# Values estimated by a neural network for materials that may not exist (not first-principles results)

## barium neodymium yttrium oxide (BaNdYO4) [I-4]
ML-r2SCAN+rVV10 results
DOS effective mass m_d* of the conduction band: 0.95 mₑ

## SrCr(BF4)F2 [P1]
ML-r2SCAN+rVV10 results
DOS effective mass m_d* of the conduction band: 5.7 mₑ